Neural-network predictions for known or invented materials

* Dy2O5Sr2 (Pnma): ML-r2SCAN shifted to the HSE06 gap onset of direct absorption at 1 per μm 5.04 eV